O7 Pb2 Sc2 (space group Fd-3m, cubic) / ML-r2SCAN / electronic permittivity by r2SCAN 5.64